Surrogate-model predictions

| compound | functional | remark | interfacial work of separation [J/m²] |
|---|---|---|---|
| Cmcm ZrSi2(021) on Pnma BiF3(101) | ML-estimated r2SCAN+rVV10 | this method failed a lab check: work of separation | 0.7 |
| cubic Li2Se (110) deposited on tetragonal BaTiO3 (100) | ML-estimated r2SCAN+rVV10 | - | 1.01 |